fcc silver, dilute-limit Cr incorporation / ML-r2SCAN meta-GGA / solution energy referenced to the solute's elemental chemical potential 0.7 eV
GaCrS3 (Pnma), (011) surface / ML-r2SCAN meta-GGA / ionization energy 6.0 eV
B-terminated aluminium diboride-type NbB2(0001) with a Sr(111) overlayer / ML-r²SCAN+rVV10 (remark: this method failed a lab check) / work of separation (WoS) 3.0 J/m^2
La3Y10ScInAg12 (Cmmm), (131) surface / ML-DFT (PBEsol) / work function 3.4 eV
CN (P63/mmc) / ML-GW (G₀W₀@r²SCAN) / estimated E_g 4.8 eV
LiAs3O5 (C2/m) / ML-r2SCAN meta-GGA / estimated E_g 3.3 eV
amorphous SiO2/HfO2 with an oxide layer of Y, at 10.9×10¹⁴ cations/cm² / ML-r2SCAN meta-GGA (remark: a learned potential made the glass; this method failed a lab check; the HfO2 is largely crystalline) / threshold voltage shift -0.39 V
BaLa2Se4 (Cmcm) / ML-r²SCAN+rVV10 / estimated E_g 1.6 eV
In(101) on Bi2O3(−101) (bismite structure) / ML-r²SCAN+rVV10 (remark: this method failed a lab check) / work of separation (WoS) 0.5 J/m^2
NiSc2O4 (Cmcm) / ML-DFT (PBEsol) / estimated E_g 1.0 eV
CeZrFe4 (P63/mmc) / ML-r2SCAN meta-GGA / electrical resistivity at 300 K 49 μΩ cm
amorphous Sc68H22N10 at 2.388 g/cm³ / ML-r²SCAN+rVV10 (remark: a learned potential made the glass) / ΔE_f -0.5 eV/atom
MnTaO3F (P-1) / ML-r²SCAN+U / B_0 114 GPa
GeW2O7 (C2/c) / ML-r²SCAN+U / effective mass of a hole (m*_h) 1.5 m_e
PtS (P42/mmc), neutral Pt vacancy, Pt-rich / ML-r2SCAN meta-GGA / ΔE_f 2.2 eV
TmPS4 (I-4), (100) surface / ML-r²SCAN+rVV10 (remark: 4f levels left out) / ionization energy 6.6 eV